Estimates for ideal, clean interfaces

cubic tantalum nitride (100)/orthorhombic Ag3Sn(001) interface by surrogate r2SCAN+rVV10 → interfacial work of separation 1.35 J/m²
hexagonal PtSn(10-10)/hexagonal cadmium sulfide (10-10) interface by surrogate r2SCAN+rVV10 (remark: this method failed a lab check: work of separation) → interfacial work of separation 0.72 J/m²
hexagonal ThIr5(10-10)/rhombohedral indium fluoride (0001) interface by surrogate r2SCAN+rVV10 (remark: this method failed a lab check: work of separation) → interfacial work of separation 2.21 J/m²
P63/mmc Mg(0001) on P4/mmm FePt(101) by surrogate r2SCAN+rVV10 → interfacial work of separation 2.8 J/m²
orthorhombic SrNbO3(100)/tetragonal PZT 50/50 (100) [perovskite (110)] interface by surrogate r2SCAN+rVV10 (remark: this method failed a lab check: work of separation) → interfacial work of separation 2.06 J/m²
orthorhombic Sr2PdO3(001)/tetragonal strontium bromide (100) interface by surrogate r2SCAN+rVV10 → interfacial work of separation 0.59 J/m²
Co(0001) on TiSi2(111) (C49 structure) by surrogate r2SCAN+rVV10 (remark: this method has passed no lab check, and failed one on pairs that react) → interfacial work of separation 3.88 J/m²
Pmmn Cu3Sn(001) on P-3m1 PdTe2(0001) by surrogate r2SCAN+rVV10 → interfacial work of separation 0.9 J/m²
cubic indium antimonide (110)/rhombohedral TiNb3O6(10-11) interface by surrogate r2SCAN+rVV10 → interfacial work of separation 0.49 J/m²
P63/mmc Ti2AlN(0001) on P63mc ZnS(0001)A [4H polytype] by surrogate r2SCAN+rVV10 (remark: this method failed a lab check: work of separation) → interfacial work of separation 2.24 J/m²
tetragonal Nb4N5(001)/orthorhombic Sr3GeO(010) interface by surrogate r2SCAN+rVV10 (remark: this method failed a lab check: work of separation) → interfacial work of separation 1.83 J/m²
titanium disilicide (001) [Fddd]/cubic ScPt(111) interface by surrogate r2SCAN+rVV10 → interfacial work of separation 3.34 J/m²
tetragonal NbGa3(001)/tetragonal CZTS(001) interface by surrogate r2SCAN+rVV10 (remark: this method failed a lab check: work of separation) → interfacial work of separation 2.01 J/m²
P-62m Pd2Si(0001) on 6H SiC(0001)A by surrogate r2SCAN+rVV10 (remark: this method failed a lab check: work of separation) → interfacial work of separation 3.5 J/m²
P-6m2 GaSe(0001) on Pmn21 Ag3PS4(010) by surrogate r2SCAN+rVV10 → interfacial work of separation 0.27 J/m²
orthorhombic Ag3Sn(001)/cubic cobalt(110) interface by surrogate r2SCAN+rVV10 → interfacial work of separation 2.7 J/m²